Within ML-r2SCAN+rVV10, tetragonal Sb2O9S2 (P41212, #92) is found to have a ρ of 4.09 g/cm³.
Within ML-r2SCAN+rVV10 and r2SCAN, rhombohedral Ba3HoInS6 (barium holmium indium sulfide) (R-3c, #167) is found to have a wavenumber of the most intense infrared band of 172 1/cm.
Within ML-DFT-HSE06, Ga on the N site (Ga_N) in hexagonal GaN (gallium nitride) (P63mc, #186) (remark: further charges may be stable) is found to have a trap depth E_c − E_t (1-/0) of 0.71 eV.
Within ML-DFT-r2SCAN, hexagonal CsTa14Cu7O40 (cesium tantalum copper oxide) (P63, #173) is found to have an average elastic wave velocity v_m of 3.27 km/s.
orthorhombic Ni2RhP (nickel rhodium phosphide) (Cmcm, #63) was studied in ML-DFT-r2SCAN, where its longitudinal sound velocity v_L equals 6.02 km/s.
Within ML-r2SCAN+rVV10, the interface between Pd(001) and LiCl(110) is found to have an equilibrium interfacial distance d_0 of 2.32 Å.
tetragonal Be15CrSi16As32 (I-4, #82) (300 K) was studied in ML-r2SCAN+rVV10, where its 50% quantile of the κ_L-weighted phonon frequency distribution equals 63.6 1/cm.
orthorhombic intermetallic Nb3Mn2Ga3 (Immm, #71) was studied in ML-DFT-r2SCAN, where its elastic constant C66 equals 100.7 GPa.
Within ML-DFT-r2SCAN, monoclinic CsNp2F8 (cesium neptunium fluoride) (C2/m, #12) is found to have a total DOS at the Fermi energy calculated with SOC of 0.77 per eV per atom.
N on the B site (N_B) in orthorhombic BAl7N8 (Cmc21, #36) was studied in ML-DFT-HSE06 (remark: further charges may be stable), where its trap depth E_c − E_t (0/1+) equals 3.48 eV.
RbNb4Si3O7 (Pnna) was studied in ML-DFT-r2SCAN, where its ρ equals 4.94 g/cm³.
amorphous Ti69Si23Ta8 oxide was studied in ML-r2SCAN+rVV10 (remark: a learned potential made the glass), where its average coordination number of the cations equals 5.09.